Note: every value here is a machine-learned estimate of the named method's result; none was calculated or measured. Some random noise has been added.

ML-predicted r2SCAN+rVV10 puts the relaxed work of separation (impurity left on the energetically preferred surface) for the bismuth(0001)-on-β-gallia-structured gallium oxide (100) interface carrying 13.3 N atoms per square nanometre (remark: this method failed a lab check: a work of adhesion's change between two substrates) at 0.3 J m⁻².
For a system consisting of yttrium fluoride (010) coated with zinc(0001), with 5.4e14 C atoms per square centimetre at the boundary (remark: this method failed a lab check: a work of adhesion's change between two substrates), the ML-predicted r2SCAN+rVV10 impurity-modified work of separation is 0.35 J m⁻².
According to ML-predicted r2SCAN+rVV10, the impurity-modified work of separation for an interface holding H at an areal density of 12.9 nm^-2 between tungsten(110) and dinickel silicide (210) (remark: this method has passed no lab check, and failed one on pairs that react) equals 2.4 J m⁻².
In the ML-predicted r2SCAN+rVV10 description of molybdenum(110) bonded to N-terminated ditantalum nitride (11-21) with 9.8 atoms of B per square nanometre in between (remark: this method has passed no lab check, and failed one on pairs that react), the relaxed work of adhesion is 3.0 J m⁻².
Estimated relaxed film-substrate work of separation for a film of platinum(111) on magnesium gallate (001) with O at a coverage of 0.86 ML at the interface (remark: not checked against measurements) (ML-predicted DFT-r2SCAN): 0.1 J m⁻².
We consider magnesium(0001) on lithium fluoride (110) with 3.8 Cl atoms per square nanometre between them (remark: not checked against measurements), for which the ML-predicted DFT-r2SCAN relaxed work of separation (cost per unit area of detaching the film, with the impurity on the more favourable face) is 0.5 J m⁻².
Within ML-predicted r2SCAN+rVV10, the work of separation for ruthenium(0001) bonded to PdCoO2(01-12) with an amount of S equivalent to 3/4 ML in between (remark: this method has passed no lab check, and failed one on pairs that react) comes to 0.94 J m⁻².
Note that the ML-predicted DFT-r2SCAN work of separation for the indium(101)-on-VSi-terminated trivanadium silicide (001) interface carrying 1.1e15 atoms/cm² of B (remark: not checked against measurements) is 1.12 J m⁻².
The value we adopt for the ML-predicted r2SCAN+rVV10 impurity-modified work of separation of the tungsten(110)/platinum silicide (111) interface after the addition of O at 9.0 atoms per nm² (remark: this method has passed no lab check, and failed one on pairs that react) is about 1.6 J m⁻².
The ML-predicted DFT-r2SCAN data give the work of separation (relaxed separated slabs minus the joined interface, per unit area, with the impurity on its preferred side) for lanthanum(001) on lanthanum oxide (0001) with B at an areal density of 2.2 nm^-2 where the two meet (remark: not checked against measurements) as about 1.2 J m⁻².
When a layer of iridium(111) on a substrate of Pt-terminated PtCoO2(0001) with 10.4 C atoms per square nanometre sandwiched between them (remark: this method has passed no lab check, and failed one on pairs that react) is treated with ML-predicted r2SCAN+rVV10, the work of separation is 4.9 J m⁻².
Within the ML-predicted r2SCAN+rVV10 approximation, the work of separation after relaxation for the CuAu(101)/4H-structured silicon carbide (11-20) stack with O at 0.12 monolayer coverage between the layers (remark: this method failed its lab check) takes the value about 2.7 J m⁻².
For copper(001) deposited over 3/4 ML of B on magnesium carbonate (10-14) (remark: this method failed a lab check: a work of adhesion's change between two substrates), ML-predicted r2SCAN+rVV10 gives the impurity-modified work of separation as 0.5 J m⁻².
Estimated relaxed interfacial work of separation for the interface between ruthenium(0001) and tantalum monoboride (111) containing F at 0.20 monolayer coverage (remark: not checked against measurements) (ML-predicted DFT-r2SCAN): 1.9 J m⁻².
For titanium nitride (001) bonded to B-terminated ditantalum boride (001) with H at a dose of 1.0e15 cm^-2 in between (remark: this method has passed no lab check, and failed one on pairs that react), we find the ML-predicted r2SCAN+rVV10 film-substrate work of separation (including relaxation, with the impurity remaining on the surface where it is more stable) to be 1.6 J m⁻².
Method: ML-predicted DFT-r2SCAN; property: relaxed film-substrate work of separation; structure: the sodium(110)/osmium diboride (110) boundary decorated with a sheet density of 9.0e14 B atoms per cm² (remark: not checked against measurements); value: 1.6 J m⁻².
